Sr2CaNb2ZnSn7 (P3m1) by ML-r²SCAN → estimated band-gap energy 0.00 eV
KLa8Cu3IO19 (R3m, rhombohedral) by ML-r²SCAN (remark: without LO-TO splitting) → highest Γ-point phonon frequency 674 cm⁻¹
Sc4Ir2Pt (Fd-3m, cubic) by ML-r²SCAN → Drude plasma energy ħΩ_p 2.84 eV
Tl2SrO2 (R-3m, rhombohedral) by ML-r²SCAN → high-frequency relative permittivity 6.29
InGaP2(001) covered by Au by ML-r²SCAN → interfacial energy γ 0.44 J/m^2
C2H6MgO6 (Pbca, orthorhombic) by ML-r2SCAN+rVV10 → hole effective mass 10.1 m_e
BaB2Se4 (Cc, monoclinic), Cl_Se by ML-HSE06 (remark: further charges may be stable) → trap level E_t − E_v (+1/0) 2.26 eV
Tl2HgGeSe4 (I-42m, tetragonal), (101) facet by ML-r2SCAN+rVV10 → valence band maximum below the vacuum level 4.84 eV
amorphous Al60Si23Ca17 oxide by ML-r2SCAN+rVV10 (remark: a learned potential made the glass) → gravimetric density 2.85 g cm⁻³
RaPrF5 (C2/c, monoclinic) by ML-HSE06 (remark: 4f levels left out) → estimated band-gap energy 9.19 eV
Fm-3m SrO(100) on R-3m Sb2Te3(0001) by ML-r2SCAN+rVV10 (remark: this method failed a lab check) → ideal work of separation 0.35 J/m^2
BaCd2HgSe2S2 (C2, monoclinic) by ML-HSE06 → high-frequency relative permittivity 5.92
Ca3HfZr2N6 (C2/m, monoclinic), La_Ca by ML-r2SCAN with HSE06 band edges (remark: further charges may be stable) → trap level E_t − E_v (+1/0) 1.36 eV
Rb3GaS3 (P2_1/c, monoclinic), at T = 300 K by ML-r2SCAN+rVV10 → κ_lat without phonon-isotope scattering 0.42 W/mK
YTa44B90 (C2/m, monoclinic), (100) facet by an ML model of the study of adsorption in HSE06+D4 (starting from r2SCAN's structures) → energy of adsorption of chlorine from D4-corrected HSE06 -2.20 eV
GdFe2SiN (Cmcm), (112) surface by ML-r²SCAN → nitrogen adsorption energy calculated with the r²SCAN functional -1.10 eV
La2NiZrO6 (Pm-3, cubic), Va_O (q = 0), O-rich growth conditions by ML-r2SCAN+U → formation energy 6.08 eV
Li8Mn3Sn4O15 (Pmn21) by ML-r2SCAN+U → hole effective mass 12.5 m_e
SrCaYSbO6 (R3m, rhombohedral), (11-20) facet, from the bulk band edges by ML-HSE06 → valence band maximum below the vacuum level 7.13 eV
PbTiO3/CaSn0.5Ge0.5O3 on NdLuO3(001) by an ML model of a dielectric-dependent hybrid + SOC (remark: this method failed a lab check) → valence band discontinuity ΔE_v (positive if higher in the first layer) 1.53 eV
Si(100) covered by ZrVSi, with Sb segregation by ML-r²SCAN → interfacial energy γ 0.87 J/m^2
Y2PdCu3 (Pmm2, orthorhombic) by ML-r²SCAN → bulk elastic modulus 91 GPa
BaAgScTe3 (Pmn2_1, orthorhombic) by ML-r2SCAN and r2SCAN+rVV10 → low-frequency dielectric constant 18.1
Li2EuIn12Ni3 (P4/nmm, tetragonal) by ML-r²SCAN → Drude plasma energy ħΩ_p 3.84 eV
amorphous 26.2Al2O3–38.9MgO–26.8SiO2–8.1Y2O3 (mol%) by ML-r²SCAN (remark: a learned potential made the glass) → dielectric constant κ (static) 9.0
PtZr3S8 (R-3m, rhombohedral) by ML-r2SCAN+rVV10 (remark: without LO-TO splitting) → highest Γ-point phonon frequency 349 cm⁻¹
Sc5Sn3Ge (P6_3/mcm, hexagonal), (10-11) facet by ML-r²SCAN → electron work function 3.66 eV
Y3Cu3Sb4 (I-43d, cubic), Si_Sb by ML-r2SCAN with HSE06 band edges (remark: further charges may be stable) → trap level E_t − E_v (0/-1) 0.00 eV
Sr4In6O13 (Iba2) by ML-r²SCAN → average electron effective mass 0.31 m_e
RhVO4 (C2/m, monoclinic) by ML-r²SCAN → hole effective mass 2.43 m_e
ordered Ba0.5Sr0.5YO3 (Pnma, orthorhombic) by ML-r2SCAN+U → estimated band-gap energy 3.17 eV
Hf (P6/mmm), dilute Ag solute by ML-r²SCAN → heat of solution ΔH_sol from the pure element 0.46 eV